ML-DFT (r2SCAN) predicts that F1 La6 N1 Nd2 O10 [No. 10] (remark: without LO-TO splitting) has a highest optical phonon frequency at Γ of 589 cm-1. ML-r2SCAN+rVV10 predicts that Ge1 S3 Se1 Zr1 [No. 31] (remark: without LO-TO splitting) has a highest optical phonon frequency at Γ of 404 cm-1. ML-PBEsol+U gives C<sub>10</sub>H<sub>14</sub>N<sub>2</sub>O<sub>2</sub>S [No. 2] (remark: without LO-TO splitting) a highest optical phonon frequency at Γ of 3109 cm-1. ML-DFT (r2SCAN) gives Hg5Zn3S8 [I-4m2] (remark: without LO-TO splitting) a highest optical phonon frequency at Γ of 317 cm-1. ML-r2SCAN+U predicts that Cu1 O6 Ru1 Te1 [No. 102] (remark: without LO-TO splitting) has a highest optical phonon frequency at Γ of 738 cm-1. ML-r2SCANh predicts that Al1 Ba2 Se3 [No. 12] (remark: without LO-TO splitting) has a highest optical phonon frequency at Γ of 390 cm-1. ML-DFT (r2SCAN) gives B4 Fe3 Ga2 Ho1 S1 W2 [No. 55] (remark: without LO-TO splitting) a highest optical phonon frequency at Γ of 767 cm-1. ML-DFT (r2SCAN) gives La2SiO4 [C222] (remark: without LO-TO splitting) a highest optical phonon frequency at Γ of 834 cm-1. ML-DFT (r2SCAN) gives Cd1 Ga2 O6 Sn1 [No. 146] (remark: without LO-TO splitting) a highest optical phonon frequency at Γ of 673 cm-1. ML-DFT (r2SCAN) gives Bi1 Gd3 O36 Ta12 [No. 8] (remark: without LO-TO splitting) a highest optical phonon frequency at Γ of 943 cm-1. ML-DFT (r2SCAN) gives Cu1 Mg1 Sc1 Te4 Tl2 [No. 160] (remark: without LO-TO splitting) a highest optical phonon frequency at Γ of 271 cm-1. ML-DFT (r2SCAN) gives In6 O12 U1 [No. 148] (remark: without LO-TO splitting) a highest optical phonon frequency at Γ of 756 cm-1.